According to ML-DFT (r2SCAN), Zn2Zr in #63 has an optical absorption per unit volume of a small spherical particle in water between 700 and 1350 nm of 5.3 μm²/μm³.

According to ML-DFT (r2SCAN), TiZrMnAu in #216 has an optical absorption per unit volume of a small spherical particle in water between 700 and 1350 nm of 5.9 μm²/μm³.

At the ML-r2SCAN+rVV10 level, Sc4SnAs2S in #10 shows an optical absorption per unit volume of a small spherical particle in water between 700 and 1350 nm of 6.6 μm²/μm³.

At the ML-DFT (r2SCAN) level, Al2V5Ge8W5 in #31 shows an optical absorption per unit volume of a small spherical particle in water between 700 and 1350 nm of 4.2 μm²/μm³.

According to ML-r2SCAN+rVV10, La6Nb6BiTe10S4 in P-3m1 has an optical absorption per unit volume of a small spherical particle in water between 700 and 1350 nm of 4.0 μm²/μm³.

According to ML-DFT (r2SCAN), BaCaGa3Sn16Au in #3 has an optical absorption per unit volume of a small spherical particle in water between 700 and 1350 nm of 2.7 μm²/μm³.

At the ML-DFT (r2SCAN) level, CuYPt6 in #123 shows an optical absorption per unit volume of a small spherical particle in water between 700 and 1350 nm of 4.6 μm²/μm³.

At the ML-DFT (r2SCAN) level, Zr2SnN in #160 shows an optical absorption per unit volume of a small spherical particle in water between 700 and 1350 nm of 5.7 μm²/μm³.

At the ML-DFT (r2SCAN) level, CaY3Ti8Ag6Pd2 in #21 shows an optical absorption per unit volume of a small spherical particle in water between 700 and 1350 nm of 5.1 μm²/μm³.

According to ML-DFT (r2SCAN), CoAu2Sn6 in #12 has an optical absorption per unit volume of a small spherical particle in water between 700 and 1350 nm of 3.3 μm²/μm³.

At the ML-DFT (r2SCAN) level, LaZr2Ge4Sb2 in #5 shows an optical absorption per unit volume of a small spherical particle in water between 700 and 1350 nm of 4.0 μm²/μm³.

At the ML-DFT (r2SCAN) level, Ba2CuPt4Zn3 in #115 shows an optical absorption per unit volume of a small spherical particle in water between 700 and 1350 nm of 5.8 μm²/μm³.

At the ML-DFT (r2SCAN) level, BaTbRh2Al4 in #38 shows an optical absorption per unit volume of a small spherical particle in water between 700 and 1350 nm of 6.2 μm²/μm³.

According to ML-r2SCAN+rVV10, La2NdAlAg2O2 in P4/mmm has an optical absorption per unit volume of a small spherical particle in water between 700 and 1350 nm of 8.0 μm²/μm³.

According to ML-DFT (r2SCAN), Zr6As2O in #194 has an optical absorption per unit volume of a small spherical particle in water between 700 and 1350 nm of 4.5 μm²/μm³.

According to ML-DFT (r2SCAN), V42SnRu4Rh9 in #215 has an optical absorption per unit volume of a small spherical particle in water between 700 and 1350 nm of 2.6 μm²/μm³.

According to ML-DFT (r2SCAN), LaAlNiAg in #99 has an optical absorption per unit volume of a small spherical particle in water between 700 and 1350 nm of 5.8 μm²/μm³.

At the ML-DFT (r2SCAN) level, Y2Sc3Ni2 in #12 shows an optical absorption per unit volume of a small spherical particle in water between 700 and 1350 nm of 6.1 μm²/μm³.

At the ML-DFT (r2SCAN) level, YAu2Pd9 in #166 shows an optical absorption per unit volume of a small spherical particle in water between 700 and 1350 nm of 4.4 μm²/μm³.

At the ML-DFT (r2SCAN) level, YFeSr6 in #123 shows an optical absorption per unit volume of a small spherical particle in water between 700 and 1350 nm of 7.9 μm²/μm³.

At the ML-DFT (r2SCAN) level, NbPdZn in #187 shows an optical absorption per unit volume of a small spherical particle in water between 700 and 1350 nm of 3.4 μm²/μm³.

At the ML-DFT (r2SCAN) level, NiPd4Cu3 in #123 shows an optical absorption per unit volume of a small spherical particle in water between 700 and 1350 nm of 3.7 μm²/μm³.

According to ML-DFT (r2SCAN), BaTa4Ti2AlIr19 in #107 has an optical absorption per unit volume of a small spherical particle in water between 700 and 1350 nm of 3.9 μm²/μm³.

At the ML-DFT (r2SCAN) level, Zr2VZn in P4/mmm shows an optical absorption per unit volume of a small spherical particle in water between 700 and 1350 nm of 4.5 μm²/μm³.

At the ML-DFT (r2SCAN) level, CdAu2Zn2 in #129 shows an optical absorption per unit volume of a small spherical particle in water between 700 and 1350 nm of 2.2 μm²/μm³.

According to ML-DFT (r2SCAN), MgPd3In2 in P6/mmm has an optical absorption per unit volume of a small spherical particle in water between 700 and 1350 nm of 3.9 μm²/μm³.

At the ML-DFT (r2SCAN) level, YFeCo6 in #123 shows an optical absorption per unit volume of a small spherical particle in water between 700 and 1350 nm of 3.9 μm²/μm³.

At the ML-DFT (r2SCAN) level, La2Mg2In in #12 shows an optical absorption per unit volume of a small spherical particle in water between 700 and 1350 nm of 5.1 μm²/μm³.

According to ML-DFT (r2SCAN), BaY2Au6 in #71 has an optical absorption per unit volume of a small spherical particle in water between 700 and 1350 nm of 7.3 μm²/μm³.

According to ML-DFT (r2SCAN), Sr2TaMg in #123 has an optical absorption per unit volume of a small spherical particle in water between 700 and 1350 nm of 7.1 μm²/μm³.

At the ML-DFT (r2SCAN) level, Ho6PdSe5 in C2/m shows an optical absorption per unit volume of a small spherical particle in water between 700 and 1350 nm of 9 μm²/μm³.

At the ML-DFT (r2SCAN) level, HfTa7Nb14Cr3Pt27 in #65 shows an optical absorption per unit volume of a small spherical particle in water between 700 and 1350 nm of 3.8 μm²/μm³.